According to ML-r2SCAN+rVV10 with HSE06 band edges, the orthorhombic CoB(110)/orthorhombic GeSe(100) interface (remark: this method failed a lab check) has a Schottky barrier height for electrons of 0.59 eV. At the ML-r2SCAN+rVV10 with HSE06 band edges level, the trigonal Ag₂F(101̄0)/monoclinic HfO₂(101̄) interface (remark: this method failed a lab check) shows a Schottky barrier height for electrons of 3.28 eV. According to ML-r2SCAN+rVV10 with HSE06 band edges, the rhombohedral Pt₂Te₃(0001)/InSe(0001) [P6₃/mmc] interface (remark: this method failed a lab check) has a Schottky barrier height for electrons of 0.06 eV. According to ML-r2SCAN+rVV10 with HSE06 band edges, the orthorhombic NiGe(001)/tetragonal SrMoO₄(001) interface (remark: this method failed a lab check) has a Schottky barrier height for electrons of 0.64 eV. At the ML-r2SCAN+rVV10 with HSE06 band edges level, the hexagonal NbN(101̄0)/cubic PtP₂(100) interface (remark: this method failed a lab check) shows a Schottky barrier height for electrons of 0.81 eV. At the ML-r2SCAN+rVV10 with HSE06 band edges level, Fm-3m Co2MnSn(110) on Fm-3m NaF(100), fit 2 (remark: this method failed a lab check) shows a Schottky barrier height for electrons of 3.70 eV. According to ML-r2SCAN+rVV10 with HSE06 band edges, Fm-3m Ir(100) on Fd-3m C(111) (remark: this method failed a lab check) has a Schottky barrier height for electrons of 4.36 eV. At the ML-r2SCAN+rVV10 with HSE06 band edges level, the cubic TiN(100)/rhombohedral BaSiF₆(101̄0) interface (remark: this method failed a lab check) shows a Schottky barrier height for electrons of 2.45 eV. According to ML-r2SCAN+rVV10 with HSE06 band edges, the fcc Pd(100)/hexagonal LaBr₃(101̄1) interface (remark: this method failed a lab check) has a Schottky barrier height for electrons of 1.79 eV. At the ML-r2SCAN+rVV10 with HSE06 band edges level, the rutile RuO₂(101)/monoclinic CaGa₄O₇(100) interface (remark: this method failed a lab check) shows a Schottky barrier height for electrons of 1.92 eV. At the ML-r2SCAN+rVV10 with HSE06 band edges level, the monoclinic Ni₃Sn₄(001)/antiperovskite Sr₃BiN(110) interface (remark: this method failed a lab check) shows a Schottky barrier height for electrons of 0.59 eV. At the ML-r2SCAN+rVV10 with HSE06 band edges level, the tetragonal NbAs(001)/cubic ZnS(110) interface (remark: this method failed a lab check) shows a Schottky barrier height for electrons of 1.32 eV. According to ML-r2SCAN+rVV10 with HSE06 band edges, the β′-NbRu(101)/orthorhombic Bi₂GeO₅(110) interface (remark: this method failed a lab check) has a Schottky barrier height for electrons of 0.45 eV. At the ML-r2SCAN+rVV10 with HSE06 band edges level, the hexagonal MoC(112̄0)/cubic BeS(100) interface (remark: this method failed a lab check) shows a Schottky barrier height for electrons of 1.91 eV. According to ML-r2SCAN+rVV10 with HSE06 band edges, the hexagonal Ta₂AlC(0001)/orthorhombic BiF₃(100) interface, lattice match 2 (remark: this method failed a lab check) has a Schottky barrier height for electrons of 1.92 eV. According to ML-r2SCAN+rVV10 with HSE06 band edges, the hexagonal WN(0001)/tetragonal Ba₂ZrO₄(001) interface, lattice match 2 (remark: this method failed a lab check) has a Schottky barrier height for electrons of 0.73 eV. According to ML-r2SCAN+rVV10 with HSE06 band edges, the orthorhombic YGe(001)/orthorhombic antiperovskite Ba₃GeO(010) interface (remark: this method failed a lab check) has a Schottky barrier height for electrons of 0.43 eV. According to ML-r2SCAN+rVV10 with HSE06 band edges, the bcc Na(110)/tetragonal Ca₃BN₃(110) interface (remark: this method failed a lab check) has a Schottky barrier height for electrons of 0.08 eV. According to ML-r2SCAN+rVV10 with HSE06 band edges, the B2 HoMg(100)/pyrite-type RuTe₂(100) interface (remark: this method failed a lab check; 4f levels left out) has a Schottky barrier height for electrons of -0.42 eV. According to ML-r2SCAN+rVV10 with HSE06 band edges, the fcc Au(111)/monoclinic LuNbO₄(110) interface (remark: this method failed a lab check) has a Schottky barrier height for electrons of 3.00 eV. According to ML-r2SCAN+rVV10 with HSE06 band edges, the hexagonal Tb(0001)/rhombohedral Sb₂TeSe₂(0001) interface (remark: this method failed a lab check; 4f levels left out) has a Schottky barrier height for electrons of -0.09 eV. According to ML-r2SCAN+rVV10 with HSE06 band edges, the hexagonal Ru(0001)/cubic GaAs(111)A interface, lattice match 2 (remark: this method failed a lab check) has a Schottky barrier height for electrons of 0.76 eV. At the ML-r2SCAN+rVV10 with HSE06 band edges level, the NaCl-type TbTe(100)/perovskite PrScO₃(101) interface (remark: this method failed a lab check; 4f levels left out) shows a Schottky barrier height for electrons of 1.51 eV. According to ML-r2SCAN+rVV10 with HSE06 band edges, the β-W(100)/orthorhombic ScAlN₂(010) [wurtzite (10-10)] interface (remark: this method failed a lab check) has a Schottky barrier height for electrons of 1.66 eV.